Task: estimate the ML-r²SCAN with HSE06's shift result for amorphous Ca36Sb25Ge21Al18 oxide (remark: a learned potential made the glass; this method failed a lab check).
Answer: predicted optical gap E_opt from Tauc extrapolation 4.08 eV

Task: estimate the ML-DFT-HSE06 result for Mg2VSi (Fm-3m).
Answer: predicted E_gap 0.00 eV

Task: estimate the ML-DD-RSH-CAM result for N incorporated on the O sublattice in Sr6Y2Al4O15 (C2) (remark: further charges may be stable).
Answer: (-1/0) charge transition level above the VBM 3.64 eV

Task: estimate the ML-r²SCAN+rVV10 result for YTaON2 (P-1).
Answer: predicted E_gap 2.02 eV

Task: estimate the ML-DFT-r2SCAN result for the (102) surface of CdAs2 (I4122).
Answer: ionisation energy 4.84 eV

Q: What does ML-HSE06+SOC give for the Al0.6875Ga0.3125As0.4375Sb0.5625–In0.875Ga0.125As0.25P0.75 heterointerface (substrate: InSb(001)) (remark: this method failed a lab check)?
A: The valence band lineup (Al0.6875Ga0.3125As0.4375Sb0.5625 measured from In0.875Ga0.125As0.25P0.75) is 0.19 eV.

Task: estimate the ML-r²SCAN+rVV10 result for monolayer HfSe2 on TiSe2.
Answer: unrelaxed interfacial cleavage energy 0.25 J/m^2

Q: What does ML-r²SCAN+rVV10 with HSE06 band edges give for the LaGaO3(010) (orthorhombic perovskite structure)–Pt(001) interface?
A: The ΦBn is 3.30 eV.

Task: estimate the ML-DFT-r2SCAN result for amorphous Al2O3 with a Ti3Zr metal gate (remark: a learned potential made the glass).
Answer: work of separation with slabs frozen at the interface geometry 4.03 J/m^2

Q: What does ML-DFT-r2SCAN give for the (110) surface plane of Bi4Ru3O12 (I-43d)?
A: The ionisation energy is 4.92 eV.

Task: estimate the ML-DFT-r2SCAN result for Zr2Mn (I4/mcm).
Answer: ΔHf 0.02 eV atom⁻¹

Q: What does ML-DFT-r2SCAN give for the (102) surface of NbPtIr2 (P4/nmm)?
A: The WF is 4.87 eV.

Q: What does ML-DD-r²SCANH with spin-orbit coupling give for Sc3SnO6 (Ia-3)?
A: The predicted E_gap is 2.70 eV.

Task: estimate the ML-DFT-r2SCAN result for Rh in the Co matrix (T = 600 K).
Answer: free energy change per solute atom on segregation from the bulk to grain boundaries -0.23 eV

Q: What does ML-DFT-r2SCAN give for YOF (R-3m) (at a temperature of 300 K)?
A: The lattice contribution to thermal conductivity in the isotopically pure limit is 7.6 W/m-K.

Task: estimate the ML-DFT-HSE06 result for amorphous Si0.78Mg0.22O1.431N0.233 (remark: a learned potential made the glass).
Answer: predicted electronic gap counting tail states 4.79 eV